# Estimates from a network trained on simulations for possibly hypothetical materials (not simulated directly)

| Compound | Symmetry | Theory | Predicted fundamental gap including spin–orbit effects [eV] |
|---|---|---|---|
| Mg2TlGaI4 | P2/m | ML-HSE | 2.00 |
| Cs2Na2B10O17 | C2/c | ML-HSE | 6.72 |
| KFeSeSO8 | P-1 | ML-HSE | 3.80 |
| Tl2CeI2Cl4 | C2/m | ML-r2SCAN+rVV10 | 0.93 |
| Na2Tl2MnO6 | C2/m | ML-r²SCAN | 1.59 |
| ScAu3Ga | Pa-3 | ML-r²SCAN | 0.00 |
| Hf2FGa4 | I4/mmm | ML-r²SCAN | 0.00 |
| RuMn5Au6 | Cmmm | ML-r²SCAN | 0.00 |
| Tl2SnP2S7 | C2/c | ML-HSE | 2.50 |
| TlBa2NbO6 | Fm-3m | ML-HSE | 4.00 |
| Zn11SnTe8Se4 | P1 | ML-r²SCAN | 1.04 |
| TlMnScTe3 | Cmcm | ML-r2SCAN+rVV10 | 0.89 |